Q: What does ML-r2SCAN meta-GGA give for the (131) face of Gd3Sn7 (space group Cmmm)?
A: The work function is 3.88 eV.

Task: estimate the ML-r2SCAN meta-GGA result for the (110) surface of LiAl4Mo3Re4O27 (space group P21).
Answer: work function 5.90 eV

Task: estimate the ML-RPBE result for the (20-1) face of NiAu2Sn4 (space group C2/m).
Answer: work function 4.14 eV

Q: What does ML-r2SCAN+rVV10 give for the (001) face of TaS3 (space group P21/m)?
A: The work function is 5.32 eV.